Rough figures, taken from calculations and perturbed at random

| crystal | symmetry | case | functional | result |
|---|---|---|---|---|
| HfZrO4 | Pc, monoclinic | W_Hf–Sr_Hf complex, an ordered alloy | approximate HSE06 | pair binding energy (Fermi energy at mid-gap, energy cost of separating the pair) 1.18 eV |
| monoclinic ZrO2 | P2_1/c, monoclinic | Ta_Zr–Ga_Zr complex | approximate HSE06 | pair binding energy ((Ga_Zr-Ta_Zr)[0] from Ga_Zr[-] + Ta_Zr[+], energy cost of separating the pair) 0.18 eV |